Estimates, from a fitted model

Columns: ML-estimated elastic stiffness c_44 [GPa]; ML-estimated melting temperature [K]; ML-estimated thermal conductivity [W/(m K)]; ML-estimated heat of formation [eV/atom]; ML-estimated shear modulus [GPa]
NaCdF3 | 18 1107 2.27 -2.6 22.9